Crystal  Symmetry  Method  Estimated band gap [eV]
Ba2Mg(BO3)2  C2/c  ML-HSE  6.4